Surrogate-model predictions

Task: estimate the ML-predicted HSE06 result for the Ca-C pair (Ca_Sn–C_O) in tetragonal rutile SnO2 (remark: shallow levels aren't counted).
Answer: transition level above valence band (+2/0) 2.45 eV

Task: estimate the ML-estimated HSE06 result for the Na-In pair (Na_Hf–In_Hf) in monoclinic HfO2 (space group P2_1/c, no. 14).
Answer: binding energy (positive if they attract) (In_Hf(-1) + Na_Hf(-1) → In_Hf–Na_Hf(-2)) 0.29 eV

Task: estimate the ML-estimated HSE06 result for the Si-N pair (Si_C–N_C) in diamond (C) (remark: shallow levels aren't counted).
Answer: transition level above valence band (+1/0) 3.58 eV

Q: What does surrogate HSE06 give for the Re-As pair (Re_Zr–As_O) in monoclinic ZrO2 (space group P2_1/c, no. 14)?
A: The binding energy (positive if they attract) (As_O(0) + Re_Zr(+2) → As_O–Re_Zr(+2)) is 1.57 eV.

Q: What does ML-estimated HSE06 give for the Ni-S pair (Ni_i–S_O) in tetragonal GeO2 (remark: shallow levels aren't counted)?
A: The transition level above valence band (+1/0) is 3 eV.

Q: What does ML-estimated HSE06 give for the Sr-Si pair (Sr_Ga–Si_Ga) in β-Ga2O3 (space group C2/m, no. 12)?
A: The binding energy (positive if they attract) (Fermi level at the host's own trapped hole's level) is 0.02 eV.

Q: What does estimated HSE06 give for the W-Be pair (W_Al–Be_Al) in zinc-blende AlAs (remark: shallow levels aren't counted)?
A: The transition level above valence band (+1/0) is 0.9 eV.

Q: What does ML-predicted HSE06 give for Fe on B's site next to Si on As's site in cubic BAs (space group F-43m) (remark: shallow levels aren't counted)?
A: The transition level above valence band (0/-2) is 1.38 eV.